Machine-learning estimates (not calculations)

| formula | space group | method | result |
|---|---|---|---|
| BiCdO$_3$ | R3 | ML-r²SCAN shifted to the HSE06 gap | limiting efficiency of a 0.5-micrometre-thick solar cell based on the direct absorption spectrum 11.3 % |
| Pt$_2$AuAl$_4$Ge$_2$ | I4/mmm | ML-DFT (r2SCAN) | elastic stiffness C12 99 GPa |